Calculated results with some random noise added

Crystal & Space group & System & Functional & Remark & Result \\
\hline
wurtzite GaN & P63mc & O on the N sublattice adjacent to one C atom in place of a host Ga atom & approximate HSE06 & - & binding energy with the Fermi level at mid-gap 0.74 eV \\
monoclinic HfO2 & - & Mg on the Hf site paired with N at an O site & approximate HSE06 & - & binding energy when E_F lies at the conduction band's bottom -0.31 eV \\
4H-silicon carbide & P6₃mc & silicon-site vanadium neighboring a silicon vacancy defect & approximate DFT-HSE06 & vanadium_Si–v_Si(0) can rearrange into a lower defect; vanadium_Si–v_Si can rearrange into a lower defect; v_Si can rearrange into a lower defect & binding energy (vanadium_Si× + Vac_Si× → (vanadium_Si-Vac_Si)×, positive = bound) 1.07 eV \\
m-ZrO2 & - & Hf on Zr's site next to Ti on Zr's site & approximate HSE06 & - & binding energy (positive if they attract) (Hf_Zr(0) + Ti_Zr(+1) → Hf_Zr–Ti_Zr(+1)) -0.13 eV \\
θ-Al2O3 & C2/m & Al monovacancy adjacent to F occupying one O site & approximate HSE06 & - & binding energy (attraction positive) for F_O(+1) + v_Al(-2) → F_O–v_Al(-1) 1.57 eV \\
diamond cubic Si & Fd-3m & 1NN complex of H at an interstitial site with the Au_Si substitutional defect & approximate HSE06 & - & binding energy of the -2 complex 1.13 eV \\